A fitted model's guesses for real and hypothetical materials:

## CePt12 (I4/mmm)
ML-r2SCAN results
shear modulus: 42.7 GPa

## hexagonal dinickel germanide (P-62m, hexagonal)
ML-r2SCAN results
shear modulus: 57 GPa

## cubic KSc2H6 (Fm-3m, cubic)
ML-r2SCAN results
shear modulus: 41.5 GPa

## Zr4FeSi3OsPd12 (I422)
ML-r2SCAN results
shear modulus: 71 GPa